Values estimated by a neural network (not simulated directly):

Formula & Space group & Case & Functional & Remark & Result \\
\hline
monoclinic CuWNO$_{6}$ & P2$_{1}$/c & $\mathrm{V_{O}}$ (q = 0), O-rich & ML-DFT-r2SCAN & - & formation energy 1.56 eV \\
V3Pd on Si(110), with segregated Y & - & - & ML-r2SCAN with HSE06 band edges & this method failed a lab check & electron injection barrier 0.33 eV \\
interface of SiSn (Sn fraction 0.28125) with Ge grown on Si(001) & - & - & ML-HSE06+SOC & this method failed a lab check & electron barrier from Si$_{0.71875}$Sn$_{0.28125}$ into Ge 0.39 eV \\
hexagonal YCrFeSi$_{4}$Ni$_{6}$ & P-6m2 & - & ML-DFT-r2SCAN & - & ħω_p 2.07 eV \\
orthorhombic Cu$_{2}$SnO$_{3}$ & Cmc2$_{1}$ & - & ML-r2SCAN+rVV10 & - & G 13.9 GPa \\
melt-quenched amorphous B–Y–O (22.8 at.% B, 17.2 at.% Y and 60 at.% O) & - & - & ML-r2SCAN+rVV10 & a learned potential made the glass & gravimetric density 3.82 g cm⁻³ \\
hexagonal CsLuS$_{2}$ & P6$_{3}$/mmc & at 300 K & ML-r2SCAN+rVV10 & - & k$_{L}$ (no isotope scattering) 4.5 W m-1 K-1 \\
Nd2Ti2O7 & C2/m & - & ML-r2SCAN and HSE06 & - & static dielectric constant ε$_{0}$ 12.8 \\
orthorhombic Zr$_{3}$Rh$_{4}$P$_{3}$ & Pnma & (011) face & ML-DFT-r2SCAN & - & electron work function 3.70 eV \\
a-SiO$_{2}$/(Y,In)O$_{x}$/a-HfO$_{2}$ (Y:In = 75:25 in the interlayer) & - & - & ML-DFT-r2SCAN & a learned potential made the glass; this method failed a lab check; the HfO2 is largely crystalline & ΔVt -0.330 V \\
cubic Zn$_{3}$Ga$_{2}$Si$_{3}$O$_{12}$ & Ia-3d & at 300 K & ML-DFT-r2SCAN & - & k$_{L}$ (no isotope scattering) 2.34 W m-1 K-1 \\
Sr3Ti on amorphous HfO2 & - & - & ML-DFT-r2SCAN & a learned potential made the glass & work of separation W$_{sep}$ without relaxation 2.84 J/m^2 \\
amorphous Si69Co31 oxynitride with 46% N & - & - & ML-r2SCAN+rVV10 & a learned potential made the glass & tensile modulus 138 GPa \\
Y2BiS & R-3m & - & ML-r2SCAN+rVV10 & - & G 45.6 GPa \\
rhombohedral Ca$_{3}$La$_{6}$MoO$_{15}$ & R-3 & (21-31) face & ML-r2SCAN+rVV10 & - & surface formation energy 0.99 J/m^2 \\
Pd(001)/YVO$_{4}$(100) interface & - & - & ML-r2SCAN+rVV10 with HSE06 band edges & - & electron injection barrier 0.75 eV \\
triclinic Cd$_{6}$Ni$_{4}$Hg$_{5}$Te$_{15}$ & P-1 & (010) face & ML-RPBE & - & adsorption energy of OH calculated with the RPBE functional 0.83 eV \\
La2AuN & Pnma & - & ML-r2SCAN, quasi-harmonic to first order & - & r²SCAN orientation-averaged coefficient of linear thermal expansion at 300 K 11.1 ppm/K \\
P4/mmm TiAlN$_{2}$(110) [rock salt (100)]/Fm-3m CeO$_{2}$(110) interface & - & - & ML-r2SCAN+rVV10 with HSE06 band edges & this method failed a lab check & electron injection barrier 0.83 eV \\
Pd7O5 & P63/mmc & (10-11) surface & ML-DFT-r2SCAN & - & surface formation energy 1.12 J/m^2 \\
rhombohedral Sr$_{2}$AuAs & R-3m & $\mathrm{V_{Sr}}$ (q = 0), Sr-rich & ML-r2SCAN+rVV10 & - & formation energy 4.22 eV \\
Cu2HgGeS4 & P21/c & - & ML-DFT-r2SCAN & - & G 27.1 GPa \\
melt-quenched amorphous W–Si–Mg–Al–O (12.9 at.% W, 11.7 at.% Si, 4.6 at.% Mg, 1.5 at.% Al and 69.2 at.% O) & - & - & ML-r2SCAN+rVV10 & a learned potential made the glass & gravimetric density 4.17 g cm⁻³ \\
triclinic AgOsOCl$_{4}$ & P-1 & (-124) face & ML-DFT-r2SCAN & - & electron work function 6.37 eV \\
MoSe$_{2}$ monolayer contacted by Ag(111) & - & - & ML-r2SCAN+rVV10 with HSE06 band edges & this method failed a lab check & electron injection barrier 0.46 eV \\
Ba4Sr7Ca3Al12 & F-43m & (210) surface & ML-DFT-r2SCAN & - & surface formation energy 0.65 J/m^2 \\
orthorhombic KNaBi$_{2}$O$_{6}$ & Pnma & (013) face, from the bulk band edges & ML-DFT-r2SCAN & - & IP 6.67 eV \\
P6$_{3}$mc AlN(10-10)/Immm CsS(101) heterojunction, fit 2 & - & - & ML-r2SCAN+rVV10 with HSE06 band edges & - & hole barrier from AlN into CsS -1.04 eV \\
AgAl2AsS2 & I-4m2 & - & ML-DFT-r2SCAN & - & r2SCAN-calculated ε$_{inf}$ 6.14 \\
La3Sc21Al14Sn24Au2 & R-3m & (01-12) surface & ML-DFT-r2SCAN & - & NH$_{2}$ adsorption energy (r2SCAN) -1.53 eV \\
triclinic Fe$_{7}$B$_{7}$As$_{3}$O$_{26}$ & P-1 & - & ML-r2SCAN+U & - & G 57 GPa \\
orthorhombic Mg$_{2}$La$_{2}$Ga & Immm & (011) face & ML-r2SCAN+rVV10 & - & surface formation energy 0.95 J/m^2 \\